Crystal & Space group & Method & Optical permittivity ε_opt \\
\hline
Hf₂ZrO₆ & Pca2₁ & ML-HSE06, on the structure from r2SCAN+U & 4.47 \\